# Surrogate-model predictions for known or invented materials

compound & space group & system & method & remark & result \\
\hline
Sr$_{2}$MgZn$_{3}$In$_{4}$ & No. 8 & - & ML-r²SCAN & - & rigidity modulus 27 GPa \\
Fe3Si on β-Ga2O3(001) & - & - & ML-r2SCAN with HSE06 band edges & this method failed a lab check & n-SBH 0.5 eV \\
crystalline W3SiN4 on amorphous ZrO2 & - & - & ML-r²SCAN & a learned potential made the glass & unrelaxed W$_{ad}$ 2.0 J/m2 \\
Ti$_{3}$SnGe$_{2}$Te$_{2}$O$_{16}$ & No. 23 & - & ML-r2SCAN, quasi-harmonic to first order & - & mean linear thermal expansion coefficient at 300 K from r2SCAN 6 ppm/°C \\
AlP$_{0.3125}$As$_{0.6875}$/GaSb$_{0.375}$P$_{0.625}$ heterostructure on GaAs$_{0.34}$P$_{0.66}$(110) & - & - & ML-HSE06 + SOC & this method failed a lab check & CBM of GaP$_{0.625}$Sb$_{0.375}$ relative to AlAs$_{0.6875}$P$_{0.3125}$ 0.2 eV \\
NaCaCu$_{6}$Au$_{2}$B$_{2}$(11-20) slab & No. 191 & - & ML-r²SCAN & - & E$_{vac}$ − E$_{F}$ 4.0 eV \\
melt-quenched amorphous SiO$_{2}$-ZrO$_{2}$-P$_{2}$O$_{5}$ (molar ratio 70.1:26.8:3.1) & - & - & ML-r2SCAN+rVV10 & a learned potential made the glass & formation energy -3.1 eV atom⁻¹ \\
Pt$_{2}$Si(101) on a triclinic HfZrO$_{4}$(110) [baddeleyite (110)] substrate, fit 4 & - & - & ML-r2SCAN+rVV10 with HSE06 band edges & this method failed a lab check & n-SBH 2.4 eV \\
HfCo$_{6}$Al$_{5}$ & No. 65 & - & ML-r²SCAN & - & bulk modulus 172 GPa \\
Y$_{3}$AuO$_{6}$ & No. 148 & - & ML-r²SCAN & - & directionally averaged lattice thermal conductivity κ$_{l}$ at 300 K for a monoisotopic composition (Peierls–Boltzmann equation, r2SCAN) 9 W/(m·K) \\
LaYAl8Sb10 & P422 & - & ML-r²SCAN & - & estimated band gap 0.6 eV \\
Ge$_{6}$H$_{12}$Br$_{2}$O$_{8}$S$_{3}$Zn & No. 4 & - & ML-r2SCAN+rVV10 & - & rigidity modulus 8 GPa \\
La$_{5}$Ag$_{7}$RuRh$_{2}$(201) slab & No. 111 & - & ML-r²SCAN & - & γ$_{surf}$ 0.9 J/m2 \\
Hf4AgO & I422 & - & ML-r²SCAN & - & resistivity ρ at 300 K 80 μΩ-cm \\
Sn$_{5}$O$_{2}$(NO$_{4}$)$_{2}$ & No. 4 & - & ML-HSE06 & - & high-frequency dielectric constant 3.8 \\
Fm-3m ScS(100) on Fm-3m PbSe(100) & - & - & ML-r2SCAN+rVV10 with HSE06 band edges & this method failed a lab check & n-SBH -0.8 eV \\
InSb & P63mc & V on In's site & ML-HSE06 & further charges may be stable & (+/0) donor level above the valence band 0.0 eV \\
Ba$_{2}$Ca$_{3}$Rh$_{9}$P$_{7}$(10-10) slab & No. 174 & - & ML-r²SCAN & - & γ$_{surf}$ 0.9 J/m2 \\
Mg2SiO4 & R3m & temperature: 300 & ML-r²SCAN & - & directionally averaged lattice thermal conductivity κ$_{l}$ at 300 K for a monoisotopic composition (Peierls–Boltzmann equation, r2SCAN) 14 W/(m·K) \\
melt-quenched amorphous SnO$_{2}$-GeO$_{2}$-SrO (molar ratio 61:24:15) & - & - & ML-r2SCAN+rVV10 & a learned potential made the glass & modulus of elasticity 95 GPa \\
K$_{2}$MgGe(110) slab & No. 80 & - & ML-r2SCAN+rVV10 & - & γ$_{surf}$ 0.3 J/m2 \\
Al$_{0.0625}$Ga$_{0.9375}$As$_{0.5625}$Sb$_{0.4375}$/InP$_{0.375}$As$_{0.625}$ heterostructure on InP(001) & - & - & ML-HSE06 + SOC & this method failed a lab check & VBM of Al$_{0.0625}$Ga$_{0.9375}$As$_{0.5625}$Sb$_{0.4375}$ relative to InAs$_{0.625}$P$_{0.375}$ 0.4 eV \\
NbBaO$_{3}$·3H$_{2}$O & No. 19 & - & ML-r2SCAN+U+rVV10 & - & valence-band hole effective mass 16 m_0 \\
FeCoIn & No. 156 & - & ML-r2SCAN, quasi-harmonic to first order & - & mean linear thermal expansion coefficient at 300 K from r2SCAN 16 ppm/°C \\